Surrogate-model predictions

When Ti(0001) on an orthorhombic CaSnO₃(001) substrate is calculated with surrogate r²SCAN+rVV10 (remark: this method failed a lab check: work of separation), the work of separation is 5.07 J/m².

We ran surrogate r²SCAN+rVV10 on Ir(100) on a PrPt₂(110) substrate and found that its work of separation is 4.44 J/m².

When AlN(112̄0) on a Ca₂SiO₄(010) substrate is calculated with surrogate r²SCAN+rVV10, the work of separation is 1.64 J/m².

When Mg(0001) on a MnP-structured NiSi(011) substrate is calculated with surrogate r²SCAN+rVV10 (remark: this method has passed no lab check, and failed one on pairs that react), the work of separation is 2.24 J/m².

When Fm-3m Pt(111) on Pm-3m Ti3InN(111) is calculated with surrogate r²SCAN+rVV10, the work of separation is 5.47 J/m².

We ran surrogate r²SCAN+rVV10 on SrHg(111) on a RuB₂(110) substrate and found that its work of separation is 1.98 J/m².

We ran surrogate r²SCAN+rVV10 on V₃Sn(110) on a Cu₁₅Si₄(110) substrate and found that its work of separation is 4.59 J/m².

We ran surrogate r²SCAN+rVV10 on PdTe(101̄1) on a MoO₃(100) substrate (remark: this method failed a lab check: work of separation) and found that its work of separation is 0.41 J/m².

When F-43m AlSb(110) on Pm-3m Ca3SnO(100) is calculated with surrogate r²SCAN+rVV10, the work of separation is 0.9 J/m².

We ran surrogate r²SCAN+rVV10 on CuS(0001) on an Al₄C₃(0001) substrate (remark: this method failed a lab check: work of separation) and found that its work of separation is 1.08 J/m².

When Fm-3m NiO(100) on Fd-3m ZnAl2O4(100) is calculated with surrogate r²SCAN+rVV10, the work of separation is 1.34 J/m².

When β-Co(100) on a ScRh₃(110) substrate is calculated with surrogate r²SCAN+rVV10, the work of separation is 3.83 J/m².

When Pm-3m Ni3Si(110) on Pm-3m SrMg(110) is calculated with surrogate r²SCAN+rVV10, the work of separation is 2.99 J/m².

When VTc(111) on a NaRhO₂(101̄4) substrate is calculated with surrogate r²SCAN+rVV10 (remark: this method failed a lab check: work of separation), the work of separation is 2.92 J/m².

When P6/mmm LaCu2(10-11) on P6/mmm ScB2(0001) is calculated with surrogate r²SCAN+rVV10, the work of separation is 4.36 J/m².

We ran surrogate r²SCAN+rVV10 on CuAu₃(110) on a LaScO₃(100) substrate (remark: this method failed a lab check: work of separation) and found that its work of separation is 1.47 J/m².

We ran surrogate r²SCAN+rVV10 on SbI₃(0001) on a SrCuAs(0001) substrate and found that its work of separation is 0.82 J/m².

When Pt(111) on a HoS(100) substrate is calculated with surrogate r²SCAN+rVV10, the work of separation is 2.92 J/m².

We ran surrogate r²SCAN+rVV10 on YSi(010) on a PbTi₃O₇(001) substrate (remark: this method failed a lab check: work of separation) and found that its work of separation is 2.13 J/m².

We ran surrogate r²SCAN+rVV10 on MoP(101̄1) on a BaBiO₃(010) substrate (remark: this method failed a lab check: work of separation) and found that its work of separation is 2.68 J/m².

We ran surrogate r²SCAN+rVV10 on P4/mmm BaNb4O6(001) on F-43m NbFeSb(100) (remark: this method failed a lab check: work of separation) and found that its work of separation is 1.7 J/m².

When Zr₅Si₃(101̄0) on a cubic ZnS(110) substrate is calculated with surrogate r²SCAN+rVV10 (remark: this method failed a lab check: work of separation), the work of separation is 2.32 J/m².

We ran surrogate r²SCAN+rVV10 on PrH₂(111) on a cubic C(111) substrate (remark: this method failed a lab check: work of separation) and found that its work of separation is 3.56 J/m².

We ran surrogate r²SCAN+rVV10 on SmRh(100) on a ScF₃(100) substrate (remark: this method failed a lab check: work of separation) and found that its work of separation is 1.17 J/m².

We ran surrogate r²SCAN+rVV10 on hexagonal La(0001) on a SrGa₄(101) substrate and found that its work of separation is 2.71 J/m².

We ran surrogate r²SCAN+rVV10 on HfSi₂(010) on a WSi₂(001) substrate and found that its work of separation is 3.58 J/m².

When P63mc BeO(10-10) on Pna21 BiInO3(110) is calculated with surrogate r²SCAN+rVV10, the work of separation is 0.9 J/m².

We ran surrogate r²SCAN+rVV10 on P21/c NdSe2(10-2) on R-3m RbNdSe2(10-14) and found that its work of separation is 0.69 J/m².

When CuInO₂(112̄0) on a LiNbO₂(0001) substrate is calculated with surrogate r²SCAN+rVV10, the work of separation is 1.22 J/m².

When I4/m Zr5Te4(110) on P4/nmm LaCuOS(001) is calculated with surrogate r²SCAN+rVV10 (remark: this method failed a lab check: work of separation), the work of separation is 1.26 J/m².

When Zr₅Te₄(100) on a Cu₂SnTe₃(121) substrate is calculated with surrogate r²SCAN+rVV10, the work of separation is 0.91 J/m².

We ran surrogate r²SCAN+rVV10 on BaAgP(0001) on a CaI₂(0001) substrate and found that its work of separation is 0.31 J/m².